# A fitted model's guesses for materials that may not exist (not simulated directly)

ML-r2SCAN+U run on orthorhombic Ca2 Ga4 O18 Si5 in Cccm, orthorhombic, at 300 kelvin finished: isotopically pure lattice thermal conductivity = 4 W/(m K)
ML-r2SCAN+rVV10 run on Y2Cl3 in C2/m, at 300 K finished: isotopically pure lattice thermal conductivity = 4 W/(m K)
ML-r2SCAN+rVV10 run on monoclinic Al5 As3 S3 in Cm, monoclinic, temperature: 300 finished: mean lattice thermal conductivity with one isotope of each element at 300 K by the Boltzmann equation in r2SCAN = 23 W/(m K)
ML-r2SCAN+U run on tetragonal barium cobalt vanadate in I41/acd, tetragonal, at 300 kelvin finished: isotopically pure lattice thermal conductivity = 2.5 W/(m K)
ML-r2SCAN meta-GGA run on Tm2Ag3BiSe6 in I-42d, at 300 K finished: isotopically pure lattice thermal conductivity = 0.5 W/(m K)
ML-r2SCAN meta-GGA run on rhombohedral Ag1 B3 Be3 F4 O9 Sr3 in R3m, rhombohedral, at 300 kelvin finished: isotopically pure lattice thermal conductivity = 1.2 W/(m K)
ML-r2SCAN meta-GGA run on hexagonal Na6FeSe4 (sodium iron selenide) in P63mc, hexagonal, at 300 kelvin finished: isotopically pure lattice thermal conductivity = 1.0 W/(m K)
ML-r2SCAN meta-GGA run on tetragonal Mg4Nb2MoO12 (magnesium niobium molybdenum oxide) in P41, tetragonal, temperature: 300 finished: mean lattice thermal conductivity with one isotope of each element at 300 K by the Boltzmann equation in r2SCAN = 4 W/(m K)
ML-r2SCAN+rVV10 run on Nd3InS6 in Pnnm finished: mean lattice thermal conductivity with one isotope of each element at 300 K by the Boltzmann equation in r2SCAN = 1.8 W/(m K)
ML-r2SCAN+U run on monoclinic KMgFeF6 (potassium magnesium iron fluoride) in C2/c, monoclinic, at 300 kelvin finished: isotopically pure lattice thermal conductivity = 1.7 W/(m K)
ML-r2SCAN+rVV10 run on monoclinic Ba6 Se5 Te1 in C2/m, monoclinic, at 300 kelvin finished: isotopically pure lattice thermal conductivity = 5 W/(m K)
ML-r2SCAN meta-GGA run on orthorhombic calcium stannate in Cmcm, orthorhombic, temperature: 300 finished: mean lattice thermal conductivity with one isotope of each element at 300 K by the Boltzmann equation in r2SCAN = 12 W/(m K)
ML-r2SCAN meta-GGA run on tetragonal Ti2Pt2InSb (titanium platinum indium antimonide) in I-42d, tetragonal, at 300 kelvin finished: isotopically pure lattice thermal conductivity = 13 W/(m K)
ML-r2SCAN+rVV10 run on monoclinic Cs4Pa3US12 (cesium protactinium uranium sulfide) in C2/m, monoclinic finished: mean lattice thermal conductivity with one isotope of each element at 300 K by the Boltzmann equation in r2SCAN = 1.3 W/(m K)
ML-r2SCAN+rVV10 run on rhombohedral Si3 Sn1 Te4 in R3m, rhombohedral, at 300 kelvin finished: isotopically pure lattice thermal conductivity = 2.2 W/(m K)
ML-r2SCAN+rVV10 run on monoclinic K2SrI4 (potassium strontium iodide) in Cc, monoclinic finished: mean lattice thermal conductivity with one isotope of each element at 300 K by the Boltzmann equation in r2SCAN = 0.4 W/(m K)
ML-r2SCAN+rVV10 run on hexagonal K2CeAcSe4 (potassium cerium actinium selenide) in P63/m, hexagonal, at 300 kelvin finished: isotopically pure lattice thermal conductivity = 1.8 W/(m K)
ML-r2SCAN meta-GGA run on Li2Sr2UTe5 in C2/m, at 300 K finished: isotopically pure lattice thermal conductivity = 1.9 W/(m K)
ML-r2SCAN meta-GGA run on alpha-gallium fluoride, at 300 kelvin finished: isotopically pure lattice thermal conductivity = 12 W/(m K)
ML-r2SCAN meta-GGA run on monoclinic YMg2O4 (yttrium magnesium oxide) in C2/c, monoclinic, at 300 kelvin finished: isotopically pure lattice thermal conductivity = 9 W/(m K)
ML-r2SCAN meta-GGA run on triclinic BaLi2Hg2O4 (barium lithium mercury oxide) in P-1, triclinic, at 300 kelvin finished: isotopically pure lattice thermal conductivity = 2.1 W/(m K)
ML-r2SCAN meta-GGA run on tetragonal Ag2 Ge1 Mn1 S4 in I-42m, tetragonal, at 300 kelvin finished: isotopically pure lattice thermal conductivity = 0.9 W/(m K)
ML-r2SCAN meta-GGA run on orthorhombic Hf2TiN4 (hafnium titanium nitride) in Pnma, orthorhombic finished: mean lattice thermal conductivity with one isotope of each element at 300 K by the Boltzmann equation in r2SCAN = 7 W/(m K)
ML-r2SCAN meta-GGA run on tetragonal SnH2 (tin hydride) in P42/mnm, tetragonal, at 300 kelvin finished: isotopically pure lattice thermal conductivity = 6 W/(m K)